According to ML-r2SCAN, nickel-iron-tantalum glass (46 at.% Ni, 41 at.% Fe and 13 at.% Ta) (remark: a learned potential made the glass) has a volumetric mass density of 10.08 g/cc.
According to ML-r2SCAN, quasi-harmonic to first order, TiSc3O6 (Ia-3) has an average linear CTE at 300 K (r2SCAN) of 7.4 10⁻⁶/K.